These calculated values have been blurred a little, so none is exact

- zinc-blende InP (F-43m), Be on In's site next to Mg on In's site: approximate HSE06 (0/2-) defect level above the top of the valence band 0.52 eV
- YF3 (Pnma), S migration by the interstitial mechanism, orthorhombic, charge +2: approximate r²SCAN migration energy barrier along the [0 1 0] direction 1.16 eV
- polar orthorhombic hafnium dioxide (Pca2_1), S hopping between interstitial positions, charge state +2: approximate r²SCAN migration energy barrier along the [0 0 1] direction 1.17 eV
- CuAu-type GaInAs2, complex formed by an In vacancy and a Be dopant on a Ga site, ordered alloy structure: approximate HSE06 (remark: Be_Ga–v_In(0) can rearrange into a lower defect; the host may rearrange around Be_Ga–v_In(0); Be_Ga–v_In can rearrange into a lower defect; v_In can rearrange into a lower defect) E_bind (neutral pair from neutral constituents, energy cost of separating the pair) 1.51 eV
- corundum (aluminium oxide), complex formed by a Ca dopant on an Al site and a C dopant on an Al site: approximate HSE06 E_bind (C_Al^{1-} + Ca_Al^{1-} → (C_Al-Ca_Al)^{2-}, energy cost of separating the pair) 0.09 eV
- 3C-SiC (F-43m), B on C's site next to B on C's site: approximate HSE06 E_bind (B_C^{0} + B_C^{0} → (B_C-B_C)^{0}, energy cost of separating the pair) 1.2 eV
- aluminium nitride, vacancy-assisted diffusion of substitutional Zn on Al sites, charge state -4: approximate HSE06 (remark: The guest and the vacancy have formal charges of one sign, so they may repel, and be kept together only by the definition) migration barrier in the (0 0 1) plane 2.62 eV
- bixbyite indium sesquioxide (Ia-3), Au hopping between interstitial positions, charge state +1: approximate r²SCAN migration energy (Em) for three-dimensional transport 1.02 eV
- gallium(III) nitride, Zr hopping between interstitial positions, charge state +2: approximate r²SCAN migration barrier in the (0 0 1) plane 1.57 eV
- WC-type tantalum mononitride (P-6m2), vacancy-assisted diffusion of substitutional Re on Ta sites: approximate r²SCAN migration barrier in the (0 0 1) plane 3.53 eV
- β-trisilicon tetranitride (P6_3/m), complex formed by a Ge dopant on a Si site and a C dopant on a N site: approximate HSE06 (0/1-) defect level above the top of the valence band 1.8 eV
- rhombohedral LaAlO3 (R-3c), vacancy of O next to a vacancy of O: approximate HSE06 (4+/2+) defect level above the top of the valence band 3.86 eV
- alpha-quartz SiO2 (P3221), C on O's site next to Hf on Si's site: approximate HSE06 E_bind (neutral pair from neutral constituents, energy cost of separating the pair) -0.21 eV
- magnesia, Fe hopping between interstitial positions, charge state 0, unpaired electrons: 2: approximate HSE06 migration energy (Em) for three-dimensional transport 0.36 eV
- hcp cobalt metal (P6_3/mmc), F hopping between interstitial positions: approximate r²SCAN migration energy (Em) for three-dimensional transport 0.02 eV
- Sc2O3 (Ia-3), C migration by the vacancy mechanism, bixbyite, on O's site, paired with a vacancy of O, charge 0: approximate r²SCAN migration energy (Em) for three-dimensional transport 2.22 eV
- BN (F-43m), C on B's site next to S on N's site: approximate HSE06 (remark: C_B–S_N(0) can rearrange into a lower defect; C_B–S_N can rearrange into a lower defect) E_bind (C_B^{1-} + S_N^{1+} → (C_B-S_N)^{0}, energy cost of separating the pair) 1.87 eV
- germanium, complex formed by an interstitial O atom and a substitutional Bi dopant: approximate HSE06 E_bind (Bi_Ge^{1+} + O_i^{0} → (Bi_Ge-O_i)^{1+}, energy cost of separating the pair) 0.17 eV
- beta-gallia, Ti dopant on a Ga site: approximate HSE06 (1+/0) defect level above the top of the valence band 3.1 eV
- diamond cubic Si (Fd-3m), Ag on Si's site next to interstitial H: approximate HSE06 E_bind (Fermi level at the valence band maximum, energy cost of separating the pair) 0.58 eV
- monoclinic hafnium zirconate (Pc), complex formed by an Y dopant on a Zr site and a La dopant on a Zr site, ordered alloy structure: approximate HSE06 (remark: the host may rearrange around La_Zr–Y_Zr(+2); the host may rearrange around La_Zr(+2)) E_bind (La_Zr^{2+} + Y_Zr^{0} → (La_Zr-Y_Zr)^{2+}, energy cost of separating the pair) 0.6 eV
- monoclinic ZrO2 (P21/c), Cl on O's site next to Hf on Zr's site: approximate HSE06 (0/1-) defect level above the top of the valence band 4.72 eV
- Y2O3 (Ia-3), Ni migration by the interstitial mechanism, bixbyite, charge 0: approximate r²SCAN migration energy (Em) for three-dimensional transport 2.04 eV